crystal, space group, system, theory, remark, ionization energy [eV]
K5TaO5(201) surface, C2/m, from the bulk band edges, ML-r2SCAN meta-GGA, -, 2.4
Al2Hf2O7(110) surface, C2/c, from the bulk band edges, ML-r2SCAN meta-GGA, -, 7.6
C5H4O3(001) surface, P21/c, from the bulk band edges, ML-r2SCAN meta-GGA, -, 6.2
Er2MgSe3S, C2/m, "(150) surface, from the bulk band edges", ML-HSE06 hybrid DFT, 4f levels left out, 6.0
HgNb2O6, P42/mnm, "(201) surface, from the bulk band edges", ML-HSE06 hybrid DFT, -, 8.0
Ba6Sc2Al4O15(100) surface, Cc, from the bulk band edges, ML-r2SCAN meta-GGA, -, 5.1
Cu2WO5(10-1) surface, C2/m, from the bulk band edges, ML-r2SCAN meta-GGA, -, 6.6
Zn3Te2S(010) surface, Cc, from the bulk band edges, ML-HSE06 hybrid DFT, -, 5.8
LiH2PO3(210) surface, Pna21, from the bulk band edges, ML-r2SCAN meta-GGA, -, 7.8
ZnPdF6(010) surface, P-1, from the bulk band edges, ML-HSE06 hybrid DFT, -, 11.1
BeThPO4N(10-2) surface, P21/c, from the bulk band edges, ML-r2SCAN meta-GGA, -, 6.5
GaCl3(01-12) surface, R-3c, from the bulk band edges, ML-HSE06 hybrid DFT, -, 9.3
perovskite YScO3(100) surface, -, from the bulk band edges, ML-r2SCAN+U, -, 6.4
Na2Mo2O7(010) surface, Cmc21, from the bulk band edges, ML-HSE06 hybrid DFT, -, 7.7
Ag2ZnSiTe4(001) surface, I-42m, from the bulk band edges, ML-HSE06 hybrid DFT, -, 4.8
TlCa2VRe2O12(100) surface, C2/c, from the bulk band edges, ML-r2SCAN meta-GGA, -, 6.7
BeGeSiO5(110) surface, C2/c, from the bulk band edges, ML-r2SCAN meta-GGA, -, 8.9
CoC8O4F4·4H2O(101) surface, P-1, from the bulk band edges, ML-r2SCAN+U+rVV10, -, 6.3
Ba2YNbO6, Fm-3m, "(111) surface, from the bulk band edges", ML-r2SCAN meta-GGA, -, 3.0
Ag2GaBS4(110) surface, I-42m, from the bulk band edges, ML-r2SCAN meta-GGA, -, 5.8
YSbO4, C2/m, "(40-1) surface, from the bulk band edges", ML-HSE06 hybrid DFT, -, 7.9
CrCoF6(10-14) surface, R-3, from the bulk band edges, ML-HSE06 hybrid DFT, -, 10.6
Ba3Cu2B3S3F15(13-1) surface, Cm, from the bulk band edges, ML-HSE06 hybrid DFT, -, 7.1
Cs3TbF6(221) surface, Fm-3m, from the bulk band edges, ML-r2SCAN meta-GGA, 4f levels left out, 6.9